Surrogate-model predictions

| Compound | Functional | Remark | Work of separation W_sep [J/m²] |
|---|---|---|---|
| Pt₂Si(101) (I4/mmm)/V₃Sn(100) (Pm3̄n) junction | estimated r2SCAN+rVV10 | - | 3.4 |
| TaN-terminated ε-TaN-type TaN(0001)–CuZn(110) interface | estimated r2SCAN+rVV10 | this method has passed no lab check, and failed one on pairs that react | 2.1 |
| MoO₂(001) (P4₂/mnm)/BN(100) (F4̄3m) junction | estimated r2SCAN+rVV10 | this method failed a lab check: work of separation | 3.6 |
| YH₂(110) (Fm3̄m)/Lu(101̄1) (P6₃/mmc) junction | estimated r2SCAN+rVV10 | - | 2 |
| Fm-3m Au(100) on I-42d AgGaS2(103) | estimated r2SCAN+rVV10 | this method failed a lab check: work of separation | 1.1 |
| C2/m NbTe2(20-1) on Pm-3m HoRh(110) | estimated r2SCAN+rVV10 | - | 1.6 |
| I4/mmm ZrH2(101) on Fd-3m Si(110) | estimated r2SCAN+rVV10 | this method failed a lab check: work of separation | 2.2 |
| Fd-3m LaMg2(100) on I-42m Cu2HgGeS4(001) | estimated r2SCAN+rVV10 | this method failed a lab check: work of separation | 2.3 |
| SrH₂(100) (Pnma)/RbLaO₂(101̄4) (R3̄m) junction | estimated r2SCAN+rVV10 | - | 0.7 |
| SnSe₂(0001) (P3̄m1)/ZnSe(111)B (F4̄3m) junction | estimated r2SCAN+rVV10 | - | 0.4 |
| W(100) (Im3̄m)/PdGe(111) (Pnma) junction | estimated r2SCAN+rVV10 | - | 4.2 |
| Ta(100) (Im3̄m)/RbGeI₃(110) (Pm3̄m) junction | estimated r2SCAN+rVV10 | this method failed a lab check: work of separation | 2.2 |